Estimated by a model fitted to DFT

{"formula": "rhombohedral LaAlO3", "sg": "R-3c", "case": "Mo at an Al site paired with an Y_Al substitution", "xc": "ML-predicted HSE06", "remark": "shallow levels aren't counted", "transition level above valence band (0/-1) [eV]": 4.95}
{"formula": "alpha-Al2O3", "sg": "R-3c", "case": "C on Al's site next to In on Al's site", "xc": "ML-predicted HSE06", "remark": "shallow levels aren't counted", "ε(+2/+1) above the valence band maximum [eV]": 0.64}
{"formula": "CuAu-I ordered InGaAs2", "case": "Mn on the In site beside Be at a Ga site, an ordered alloy", "xc": "ML-predicted HSE06", "remark": "shallow levels aren't counted", "-1/-2 level relative to the VBM [eV]": 0.45}
{"formula": "cubic BN", "case": "Ba on B's site next to La on B's site", "xc": "ML-HSE06", "remark": "shallow levels aren't counted", "energy of the +1/0 transition above the valence band top [eV]": 1.78}
{"formula": "diamond cubic Si", "case": "nearest-neighbor pair of a silicon atom at an interstitial site and interstitial iron", "xc": "ML-HSE06", "remark": "shallow levels aren't counted", "energy of the +1/0 transition above the valence band top [eV]": 0.44}
{"formula": "InGaZnO4", "sg": "P2/m", "case": "nearest-neighbour configuration of interstitial Fe and Re occupying one Ga site, an ordered alloy", "xc": "ML-predicted HSE06", "remark": "shallow levels aren't counted", "thermodynamic charge transition level (+5/+4) from the valence band [eV]": 0.98}
{"formula": "bulk 2H-WSe2", "case": "Nb_W-Ti_W pair", "xc": "ML-predicted HSE06", "remark": "shallow levels aren't counted", "ε(-2/-3) referenced to the valence band edge [eV]": 1.17}
{"formula": "α-quartz SiO2", "case": "nearest-neighbor pair of interstitial O and an extra, interstitial Cu atom", "xc": "estimated HSE06", "remark": "shallow levels aren't counted", "0/-1 ionization level above the VBM [eV]": 3.94}
{"formula": "HfO2", "sg": "Pca21", "case": "substitutional W on the Hf site and Lu occupying one Hf site side by side", "xc": "ML-estimated HSE06", "remark": "shallow levels aren't counted", "transition level above valence band (-4/-5) [eV]": 5.52}
{"formula": "Cu2O", "sg": "Pn-3m", "case": "nearest-neighbour configuration of F at a site normally held by O and a single Y atom replacing Cu", "xc": "estimated HSE06", "remark": "shallow levels aren't counted", "0/-1 thermodynamic level (from VBM) [eV]": 2}
{"formula": "2H-AlN", "case": "Ca occupying one Al site in the first coordination shell of Mn at a site normally held by Al", "xc": "estimated HSE06", "remark": "shallow levels aren't counted", "transition level above valence band (-1/-2) [eV]": 3.11}
{"formula": "ZB GaAs", "case": "Al on Ga's site next to F on As's site", "xc": "ML-estimated HSE06", "remark": "shallow levels aren't counted", "E(+2/0) − E_VBM [eV]": 0.64}